# A fitted model's guesses (not calculations)

tetragonal As1 Ba1 Ru2 Sn2 in P4mm, tetragonal | ML-DFT-r2SCAN | cohesive energy (E_coh) 4.47 eV/atom
cubic Pb3 Sr1 in Pm-3m, cubic | ML-DFT-r2SCAN | cohesive energy (E_coh) 2.98 eV/atom
Rb2TeCl4 in I4/mmm | ML-r2SCAN+rVV10 | cohesive energy (E_coh) 2.93 eV/atom
FeIr4Si in P-3m1 | ML-DFT-r2SCAN | cohesive energy (E_coh) 6.53 eV/atom
triclinic Cu3 Ge10 K3 Si8 Sr6 in P-1, triclinic | ML-DFT-r2SCAN | cohesive energy (E_coh) 3.76 eV/atom
monoclinic O6 Rb3 Sb1 Zn2 in C2/m, monoclinic | ML-DFT-r2SCAN | cohesive energy (E_coh) 3.71 eV/atom
Nb2ZnInNi2Au2 in R-3m | ML-DFT-r2SCAN | cohesive energy (E_coh) 4.23 eV/atom
orthorhombic N1 O3 P1 Sr2 in Pnma, orthorhombic | ML-r2SCAN+rVV10 | cohesive energy (E_coh) 5.61 eV/atom